According to ML-r²SCAN, the (001) surface of BaSrHfTiO6 (Cmcm) (from the bulk band edges) has an ionization energy of 5.5 eV.
According to ML-r2SCAN+rVV10, monoclinic Bi2In4Se9(100) surface (#11) (from the bulk band edges) has an ionization energy of 6.0 eV.
According to ML-HSE06, orthorhombic K3PaTe4(310) surface (#65) (from the bulk band edges) has an ionization energy of 4.6 eV.
According to ML-r²SCAN, the (31-1) surface of Ca2HfTiN4 (P2/m) (from the bulk band edges) has an ionization energy of 3.2 eV.
According to ML-HSE06, orthorhombic MoSe3S6(011) surface (#70) (from the bulk band edges) has an ionization energy of 5.7 eV.
At the ML-HSE06 level, monoclinic Si3As2Se3(120) surface (#13) (from the bulk band edges) shows an ionization energy of 5.7 eV.
According to ML-HSE06, the (010) surface of Sr2VN3 (Cmce) (from the bulk band edges) has an ionization energy of 2.8 eV.
According to ML-r2SCAN+rVV10, triclinic Al12SiGe2Sb6Te3(001) surface (#2) (from the bulk band edges) has an ionization energy of 5.2 eV.
At the ML-r²SCAN level, the (10-10) surface of Sr3Ir(CN)3 (P63/m) (from the bulk band edges) shows an ionization energy of 2.4 eV.
According to ML-r2SCAN+rVV10, monoclinic KNdGeS4(10-1) surface (#4) (from the bulk band edges) (remark: 4f levels left out) has an ionization energy of 5.3 eV.
According to ML-HSE06, orthorhombic AgP3O9(041) surface (#20) (from the bulk band edges) has an ionization energy of 9.5 eV.
According to ML-HSE06, rhombohedral K4Ca8Ta16O33(0001) surface (#148) (from the bulk band edges) has an ionization energy of 2.6 eV.
At the ML-r²SCAN level, trigonal GeAg2S2(10-11) surface (#164) (from the bulk band edges) shows an ionization energy of 4.9 eV.
According to ML-r²SCAN, the (100) surface of Na2Li7Be8Al7Zn7S30 (P21) (from the bulk band edges) has an ionization energy of 6.3 eV.
According to ML-r2SCAN+rVV10, the (101) face of orthorhombic CaTe (calcium monotelluride) (#62) (from the bulk band edges) has an ionization energy of 4.8 eV.
At the ML-HSE06 level, rhombohedral HgCo(PO4)2(3-1-21) surface (#146) (from the bulk band edges) shows an ionization energy of 8.9 eV.
At the ML-HSE06 level, the (101) surface of BaMo2O4 (Pnma) (from the bulk band edges) shows an ionization energy of 3.4 eV.
At the ML-r2SCAN+rVV10 level, the (011) face of monoclinic CdGa2Se4 (cadmium selenogallate) (#7) (from the bulk band edges) shows an ionization energy of 6.2 eV.
According to ML-HSE06, orthorhombic NaCa4Ag7Sn4Se16(010) surface (#23) (from the bulk band edges) has an ionization energy of 5.3 eV.
At the ML-r²SCAN level, the (001) face of tetragonal ZnAs2 (zinc diarsenide) (#96) (from the bulk band edges) shows an ionization energy of 5.0 eV.
According to ML-HSE06, the (100) surface of NiAsO3 (P-1) (from the bulk band edges) has an ionization energy of 7.3 eV.
At the ML-r²SCAN level, the (31-2) surface of CaSb2O6 (C2/m) (from the bulk band edges) shows an ionization energy of 7.8 eV.
According to ML-r²SCAN, the (010) surface of Al3CrO6 (Pc) (from the bulk band edges) has an ionization energy of 6.8 eV.
According to ML-HSE06, tetragonal Na2HgSnTe4(102) surface (#121) (from the bulk band edges) has an ionization energy of 5.3 eV.